These calculated values have been blurred a little, so none is exact.

The predicted transition level below conduction band (+1/0) for substitutional W on the Hf site in hafnia (Pca2_1), using approximate HSE06, is 2.86 eV.
Evaluating the binding energy (positive if they attract) (between neutral defects) for the H interstitial neighboring an As vacancy defect in zinc blende boron arsenide (remark: v_As–H_i(0) can rearrange into a lower defect; v_As–H_i can rearrange into a lower defect; v_As(0) can rearrange into a lower defect) with approximate HSE06 gives about 3.94 eV.
Here the transition level above valence band (+1/0) for Mg on Zr's site next to Ti on Zr's site in monoclinic ZrO2 (P21/c) (remark: the host may rearrange around Mg_Zr–Ti_Zr(+1)) is given by approximate PBE0 as about 1.2 eV.
If approximate r2SCAN+rVV10 with HSE06 band edges is used for cubic CsCl(110) covered by tetragonal Ta3B2(111) (remark: this method failed a lab check: a barrier's change between two metals on one substrate), the resulting electron barrier is about 0.68 eV.
With approximate r2SCAN, the top of the highest hop in which the guest moves for vanadium migration by the vacancy mechanism in Rh (Fm-3m, fcc, on Rh's site, paired with a vacancy of Rh) is about 1.20 eV.
Q: What is the approximate PBE0 binding energy (positive if they attract) (Be_B(0) + C_N(0) → Be_B–C_N(0)) for Be on B's site next to C on N's site in h-BN (P63/mmc)? A: about 0.24 eV.
Based on approximate r2SCAN with hybrid band edges, the electron barrier for the a-LaO1.29N0.14/InP interface (remark: a learned potential made the glass; this method failed its lab check) is estimated at 2.27 eV.
If you need the valence offset (film less substrate) for the rhombohedral BaTiO3(11-20)/cubic InP(110) heterojunction, approximate r2SCAN+rVV10 with HSE06 band edges gives about -2.7 eV.
The approximate r2SCAN prediction for the migration barrier (within the (0 0 1) plane) of Zr migration by the interstitial mechanism in BeO (P63mc, wurtzite, charge +2) (remark: If the spin changes on the way, to 2 unpaired electrons, the barrier in r2SCAN could be as low as 1.98 eV) is 2.69 eV.
With approximate HSE06, the metastable transition level below conduction band (-1/-2) for O on N's site next to P on Si's site in β-Si3N4 (P63/m) is about 2.1 eV.
Note on MoTeSe on WSeS (remark: this method failed a lab check: barrier for holes): hole barrier from the lower sheet into the upper with approximate r2SCAN+rVV10 with HSE06 band edges is -0.24 eV.
According to approximate HSE06, the metastable transition level above valence band (0/-1) for In on Ga's site next to interstitial H in wurtzite GaN (P63mc) equals 2.2 eV.
